Estimates, from a fitted model

# ML-estimated lattice contribution to the thermal conductivity [W/(m K)]; ML-estimated Young's modulus [GPa]; ML-estimated room-temperature thermal conductivity [W/mK]; ML-estimated Debye temperature [K]; ML-estimated polycrystalline shear modulus [GPa]
CeCuGe3: 3.2 113 14.6 284 44.2
Re0.38Si3Mo4.62: 7.8 325 13.0 522 125
Hf2Ti3Ge4: 6.2 215 6.2 377 85
IRuAs: 6.7 154 4.30 295 62
Bi2Cu0.01S2.2Se0.8: 0.9 48.3 0.74 182 19.5
EuCd1.2Hg0.8Sb2: 0.9 48.9 1.27 162 19.1
As6CoRu: 7.8 194 5.6 382 82
F-43m CdCuBiS3: 1.3 55 0.65 216 21.1
Sr3Pb: 0.9 29.8 0.69 159 12.2
Eu0.96Fe1.2Os2.8Sb11.94: 1.6 136 1.65 263 56
Cmce Ba3InSb3: 0.72 44.4 0.79 173 17.7
Ge0.2Ni0.8O: 16 211 9.0 552 82
P4/nmm MgBiSeO: 1.9 77 1.75 232 30.3
Ta0.81CoSb0.95Bi0.05: 2.9 189 4.03 327 74
P63/m Cs5V21Se23: 2.4 54 1.38 212 21.6
MgAuAs: 1.5 70 2.22 207 26.4
Tb0.7Y0.3Ni0.74Bi1.9: 1.5 79 10.4 185 30.2
MgZn2Ag3Sb3: 0.9 58 6.6 199 21.2
P6322 Ta3VSe6: 3.8 129 2.13 269 53
Ba0.92Fe4N0.04Sb12: 1.9 128 1.89 293 54
CoIO: 5.1 48.7 4.26 198 19.1
Hf4.6Fe0.4P: 4.8 182 2.03 250 69
Ag7Sn2Te2Ir: 0.39 59 1.84 160 21.1
Tb2SnBr: 2.9 73 10.6 208 28.6